Properties predicted by machine learning (not calculations)

Crystal & Space group & Theory & Result \\
\hline
Ag2MgIn2S5 & Cm & ML-r²SCAN & electron polaron binding 16 meV \\
orthorhombic Sr3Li2Si2 & #57 & ML-HSE & estimated least direct gap 0.69 eV \\
rhombohedral Ti4Ni3CaO12 & #146 & ML-r2SCANh, of the electrons alone, at long wavelengths & refractive index 2.32 \\
Sr3GeP2S7 & C2/m & ML-r2SCAN and r2SCAN+rVV10 & electronic polarisability 47.2 Å³ per formula unit \\